Estimates for ideal, clean interfaces

Q: What does ML-estimated r2SCAN+rVV10 give for an orthorhombic AlGaN₂ (010) [wurtzite (10-10)]/tetragonal CuAlTe₂ (103) stack?
A: The separation work is 0.98 J/m^2.